# Approximate values from a learned model for possibly hypothetical materials

At the ML-r2SCAN level, Ca2GePbS6 [Pnma] shows a polaron-renormalised hole mass of 2.18 mₑ.
At the ML-r2SCAN level, Y2MoO7 [P2_1/c] shows an electron DOS mass mde of 8.9 mₑ.
According to ML-r2SCAN, BaV5Re4Te3Ru2 [P4/mmm] has a perceptual lightness L* of 78.1.
According to ML-r2SCAN, RuGa2Al4 [R-3m] has an interband contribution to ε2 at 1 eV of 32.6.
At the ML-r2SCAN+rVV10 level, RaLa5As6 [P63/mmc] shows a R at the reflectance dip of 26.9 %.
At the ML-r2SCAN + spin-orbit coupling level, SrAs2P [P4_2/mbc] shows a spin-orbit-induced spin splitting in the valence band of 0.00 meV.
According to ML-r2SCAN, Ba2As6SnZn [C2/m] has a reflectivity for light of wavelength 450 nm of 39.4 %.
According to ML-r2SCAN, BiZnCo6 [P-6m2] has a N(EF) with SOC of 0.79 per eV per atom.
According to ML-r2SCAN+rVV10, MgBa4S5 [I4] has an electron eff. mass (ab plane) of 0.55 mₑ.
At the ML-r2SCAN+U level, SrMn3V4O12 [P-6m2] shows a transverse contraction ratio of 0.287.
According to ML-r2SCAN+rVV10, Hf2GeSe2 [R-3m] has an interband contribution to ε2 at 2 eV of 9.3.
According to ML-r2SCAN, La2SiNi2Ge [C2/m] has a reflectivity for light of wavelength 450 nm of 43.2 %.